Surrogate-model predictions

At the surrogate HSE06 level, the nearest-neighbour pair of substitutional O on the Si site and Be on the Si sublattice in 3C-SiC in F-43m (remark: shallow levels aren't counted) shows a (-1/-2) level measured from the valence band maximum of 2.18 eV.

According to estimated HSE06, Ga at an O site paired with interstitial C in alpha-quartz SiO2 (remark: shallow levels aren't counted) has a ε(+5/+3) above the valence band maximum of 0.28 eV.

At the estimated HSE06 level, a vacancy on the O sublattice immediately neighbouring substitutional Mn on the Al site in α-Al2O3 in R-3c (remark: shallow levels aren't counted) shows a ε(+3/+2) above the valence band maximum of 1.13 eV.

According to ML-HSE06, one Ni atom in an interstitial position paired with a single Zr atom replacing La at nearest-neighbour distance in hexagonal La2O3 in P-3m1 (remark: shallow levels aren't counted) has a location of ε(+2/+1) above the valence band edge of 2.75 eV.

According to ML-predicted HSE06, Ge on Ga's site next to interstitial Ga in beta-Ga2O3 in C2/m (remark: shallow levels aren't counted) has a ε(+4/+2) referenced to the valence band edge of 3.11 eV.

According to surrogate HSE06, one Mn atom in place of a host Ge atom directly beside Al occupying one Ge site in α-quartz GeO2 has a binding energy (positive if they attract) (Al_Ge(-1) + Mn_Ge(+1) → Al_Ge–Mn_Ge(0)) of 1.08 eV.

At the ML-predicted HSE06 level, the Na_Si-Te_O complex in orthorhombic Si2N2O shows a binding energy (positive if they attract) (Na_Si(-2) + Te_O(0) → Na_Si–Te_O(-2)) of 2.41 eV.

At the surrogate HSE06 level, K on Sn's site next to interstitial Fe in romarchite (SnO) shows a reaction energy gain for K_Sn(-1) + Fe_i(+2) → K_Sn–Fe_i(+1) of 0.72 eV.

At the surrogate HSE06 level, the Ga_Ge-N_i complex in germanium shows a neutral-state association energy of 1.02 eV.

According to ML-HSE06, a Cr interstitial beside Al on the Hf site in monoclinic HfO2 (remark: shallow levels aren't counted) has a +1/0 level, VBM-referenced of 3.21 eV.

According to estimated HSE06, the nearest-neighbour configuration of a single Re atom replacing C and substitutional Lu on the C site in diamond (remark: shallow levels aren't counted) has a transition level above valence band (+1/0) of 3.75 eV.

According to ML-predicted HSE06, Nb migration by the interstitial mechanism in ZnS in F-43m (zinc-blende, charge 0) has a kinetic barrier to long-range diffusion of 1.26 eV.

According to estimated HSE06, S on Si's site next to interstitial vanadium (V, which isn't a vacancy) in diamond cubic Si in Fd-3m has a binding energy (positive if they attract) (between neutral defects) of 1.65 eV.

At the estimated HSE06 level, an extra, interstitial Be atom beside substitutional Nb on the Y sublattice in cubic Y2O3 in Ia-3 shows a complex binding energy for total charge +2 of 0.54 eV.

According to ML-predicted HSE06, the 1NN complex of Hf on the Ga sublattice with Sn occupying one Ga site in wurtzite GaN in P63mc has a binding energy (attraction positive) for Hf_Ga(+1) + Sn_Ga(+1) + 2 e⁻ → Hf_Ga–Sn_Ga(0) of -0.31 eV.

At the ML-predicted r2SCAN level, vacancy-mediated Cl diffusion in ZrSiO4 in I41/amd (zircon-type, on O's site, paired with a vacancy of O, charge +1) shows a hopping barrier for long-range diffusion of 4.16 eV.

At the surrogate HSE06 level, the nearest-neighbour pair of an extra N atom between lattice sites and interstitial Cl in wurtzite AlN shows a charge-conserving binding energy for Cl_i(+1) + N_i(+1) → Cl_i–N_i(+2) of 0.43 eV.

At the ML-HSE06 level, a Be_i interstitial beside B substituting for Zr in monoclinic ZrO2 shows a binding energy with pair and constituents neutral of 5.06 eV.

At the ML-predicted r2SCAN level, Zr_Zn with a neighbouring V_Zn with charge 0 in zinc-blende ZnTe shows a hopping barrier for long-range diffusion of 1.47 eV.

At the ML-predicted HSE06 level, Sr on Ga's site next to W on Ga's site in cubic GaAs (remark: shallow levels aren't counted) shows a transition level above valence band (0/-1) of 1.25 eV.

At the surrogate HSE06 level, interstitial O directly beside Ca on the In sublattice in crystalline InGaZnO4, with Ga and Zn ordered in rows shows a fixed-charge binding energy (q = -1) of 0.32 eV.

At the ML-HSE06 level, Y on Hf's site next to interstitial Na in HfZrO4 in Pc (an ordered alloy) shows a Fermi-level-dependent binding energy at the conduction band's bottom of 0.11 eV.

According to ML-estimated r2SCAN, interstitial W atoms, q = +2 in zinc-blende AlAs has a migration barrier of 1.24 eV.

According to surrogate HSE06, the nearest-neighbour pair of F substituting for Ge and the Ag-on-Si substitution in zinc-blende SiGe (an ordered alloy) has a neutral complex dissociation energy of 2.93 eV.